Estimates from a network trained on simulations

ML-r2SCAN predicts that a-SiO2/(Lu,Dy)O_x/a-HfO2 (Lu:Dy = 50:50 in the interlayer) (remark: a learned potential made the glass; this method failed a lab check; the HfO2 is largely crystalline) has a V_th shift of -0.308 V.
ML-r2SCAN+rVV10 with HSE06 band edges gives a substitutional zirconium impurity at the mercury site in CdHgTeSe (space group R3m, No. 160) (in the growth limit that most favours this defect) (remark: further charges may be stable) a formation energy with the Fermi level at midgap of 1.56 eV.
ML-r2SCAN gives CdIn4As4O (space group Cm) a formation energy per atom of -0.50 eV per atom.
ML-GW (G0W0@r2SCAN) predicts that potassium silver tin fluoride (KAg3Sn2F12) (space group P-3m1, No. 164) has a predicted band gap of 5.13 eV.
ML-r2SCAN predicts that the intermetallic Pt3Al4(10-1) surface (space group C2/m, No. 12) has a work function Φ of 4.38 eV.
ML-HSE06 predicts that inverse weberite MnGaF5·2H2O has an optical dielectric constant of 2.09.
ML-r2SCAN gives the Fe_Nb–Nb_Fe double antisite in intermetallic Fe2NbGa (space group Fm-3m, No. 225) (charge: 0) an energy cost of swapping two nearby atoms of 1.02 eV.
ML-r2SCAN+U+rVV10 predicts that sodium nickel fluoride (Na2NiF4) (space group Cmmm, No. 65) has an average electron effective mass of 8.3 m₀.
an ML model of a learned potential gives amorphous Te0.64Ge0.28Si0.08 a dens. of 5.05 g/cm³.
ML-r2SCAN, quasi-harmonic to first order gives La2O3 (lanthanum(III) oxide) (space group P-4m2, No. 115) a mean linear thermal expansion coefficient at 300 K from r2SCAN of 8.8 ppm/K.
ML-r2SCAN predicts that C4P2F12 (space group P21/c, No. 14) has an optical dielectric constant calculated with r2SCAN of 2.19.
ML-r2SCAN+U predicts that Ag2NiF5 (space group Pbam) has a Drude plasma frequency of 0.92 eV.
ML-r2SCAN with HSE06's shift gives amorphous B0.47Mg0.31Si0.22O1.46 (remark: a learned potential made the glass; this method failed a lab check) a predicted Tauc-plot optical bandgap of 6.80 eV.
ML-r2SCAN predicts that RbNa3(NO3)4 (space group R32) has an average electron effective mass of 2.8 m₀.
ML-r2SCAN gives vanadium oxide (V3O) (space group Pmma, No. 51) a formation energy per atom of -1.10 eV per atom.
ML-r2SCAN gives rubidium scandium oxide (RbSc3O5) (space group Cmcm, No. 63) an average electron effective mass of 1.39 m₀.
ML-r2SCAN gives MgBe7O8 (space group P3m1) (remark: without LO-TO splitting) a top zone-centre optical mode of 958 cm-1.
ML-r2SCAN predicts that the (001) facet of holmium rhodium oxide (HoRh2O3) (space group I4/mmm, No. 139) has a γ_surf of 1.21 J/m².
ML-r2SCAN+rVV10 predicts that hafnium oxide (111) (Fm-3m) with a cobalt disilicide (110) (Fm-3m) overlayer (remark: this method failed a lab check) has a work of interfacial separation of 1.14 J/m².
ML-r2SCAN+rVV10 predicts that two-layer ScCl3 (remark: this method failed a lab check) has an interlayer separation energy of 0.162 J/m².
ML-r2SCAN gives the Ni3Ga2Sc10Ge6B(112) surface (space group P-4m2, No. 115) a γ_surf of 1.47 J/m².
ML-HSE06 gives copper on the lithium site in lithium copper tin sulfide (LiCuSnS3) (space group Cc, No. 9) (remark: further charges may be stable) a charge-state transition level (+/0) referenced to the VBM of 0.21 eV.
ML-r2SCAN with HSE06 band edges predicts that a substitutional potassium impurity at the barium site in intermetallic Ba2Sn (space group Pnma, No. 62) (remark: further charges may be stable) has a charge-state transition level (0/-) referenced to the VBM of 0.00 eV.
ML-HSE06 + spin-orbit coupling predicts that Si0.5625Ge0.34375Sn0.09375/Si0.21875Ge0.65625Sn0.125, pseudomorphic on Si0.75Ge0.25(001) (remark: this method failed a lab check) has a ΔE_v (first layer relative to the second layer) of -0.42 eV.